Neural-network predictions.

Task: estimate the ML-r2SCAN+rVV10 result for Pb(001) on a fluorite-type CdF2(111) substrate (remark: this method failed a lab check).
Answer: work of separation 0.44 J/m²

Task: estimate the ML-r2SCAN+rVV10 result for Si30H36N2O2 in Amm2, orthorhombic.
Answer: hole mass 2.20 m_e

Q: What does ML-r2SCAN give for Ga dissolved in Pd at 600 K?
A: The free energy of segregation to grain boundaries is -0.25 eV.

Q: What does ML-HSE06 give for H_{i} in orthorhombic Fe2Mo3O12 (remark: further charges may be stable)?
A: The transition level above valence band (0/-1) is 4.06 eV.

Task: estimate the ML-r2SCAN with HSE06 band edges result for O_{F} in MgAlNOF6 in Ima2, orthorhombic (remark: further charges may be stable).
Answer: transition level above valence band (0/-1) 3.06 eV

Task: estimate the ML-r2SCAN+rVV10 with HSE06 band edges result for Ba3P2O8(0001) [R-3m] on In2S3(001) [I4_1/amd].
Answer: valence offset (film less substrate) -0.70 eV

Q: What does ML-vdW-DF-cx give for BiTcO5 in P-1, triclinic?
A: The estimated band gap is 1.67 eV.

Task: estimate the ML model of a learned potential result for Ga49Ge11Se40 glass.
Answer: density 4.67 g/cm³

Task: estimate the ML-r2SCAN result for Ca dissolved in Ti at 700 K.
Answer: free energy of segregation to grain boundaries -0.32 eV

Q: What does ML-r2SCAN give for FeBi/a-ZrO2 (remark: a learned potential made the glass)?
A: The unrelaxed work of separation is 0.13 J/m².

Q: What does ML-r2SCAN give for neutral Va_{Ga} in Hf2Zn2Ga in Cmmm, orthorhombic (Ga-rich conditions)?
A: The formation energy is 2.66 eV.

Task: estimate the ML-r2SCAN with hybrid band edges result for Si with an a-Al0.5Si0.5O1.5N0.17 overlayer (remark: a learned potential made the glass; this method failed a lab check).
Answer: electron barrier 2.04 eV

Q: What does ML-r2SCAN+rVV10 give for monolayer InSe on CoSi2(110)?
A: The unrelaxed work of separation is 0.61 J/m².

Task: estimate the ML-r2SCAN result for LaPd2Sn3 in Pbcm, orthorhombic.
Answer: estimated band gap 0.00 eV

Task: estimate the ML-r2SCAN result for PuNb2O8 (001) in C2/m, monoclinic.
Answer: ionization energy 8.26 eV

Q: What does ML-r2SCAN give for Ni4ScGaO7 in P6_3/mmc, hexagonal (remark: without LO-TO splitting)?
A: The highest zone-center phonon frequency is 682 cm-1.

Task: estimate the ML-r2SCAN result for neutral Va_{Ge} in orthorhombic Cu2CdGeSe4 (Ge-rich conditions).
Answer: formation energy 2.63 eV

Q: What does ML-r2SCAN+rVV10 give for RbK2InAs2 in Cmce, orthorhombic (remark: without LO-TO splitting)?
A: The highest zone-center phonon frequency is 190 cm-1.

Q: What does ML-r2SCAN give for Pt3Cr/a-ZrO2 (remark: a learned potential made the glass; this method failed a lab check)?
A: The effective work function is 4.81 eV.

Q: What does ML-r2SCAN give for Rh in dilute solid solution in Re in P6_3/mmc, hexagonal?
A: The heat of solution from its element is -0.47 eV.

Q: What does ML-r2SCAN+rVV10 give for ordered Li2ZrBr1.5Cl4.5 in P4/mmm, tetragonal?
A: The estimated band gap is 3.04 eV.

Task: estimate the ML-r2SCAN+rVV10 result for Ca0.49Si0.35Al0.16O0.903N0.351 glass (remark: a learned potential made the glass).
Answer: formation energy -2.69 eV/atom

Task: estimate the ML-r2SCAN result for Zr2MnIr2PdAl2 in P-4m2, tetragonal.
Answer: bulk modulus 174 GPa

Q: What does ML-r2SCAN+rVV10 with HSE06 band edges give for Cmc21 Ge2ON2(100) on R-3m RbHoO2(0001) (remark: 4f levels left out)?
A: The valence offset (film less substrate) is -2.39 eV.